Estimates, from a fitted model

For each compound: ML-estimated ΔH_f [eV/atom]; ML-estimated polycrystalline bulk modulus [GPa]
IN | 0.57 10.0
Cr23O6 | -0.58 170
Ho3Pb2Se2 | -1.32 63
TeBr2 | -0.32 13.2
Pr2PO2 (space group P-3m1) | -3.03 100
Mn3AuF15 | -2.07 20.2
Na4O6 | -1.07 36.0
InSI | -0.67 18.8
cubic HgPt3 (space group Pm-3m, #221) | -0.03 212
As2Se | -0.09 34.5
Cu3SeO6 | -0.85 71
Sr5Gd8Zn4O21 | -3.22 125
RbSb3 | -0.23 14.0
GdZn11 | -0.24 83
CuBr2(H2O)2 | -0.86 19.1
Cu2Ge3O8 | -1.61 123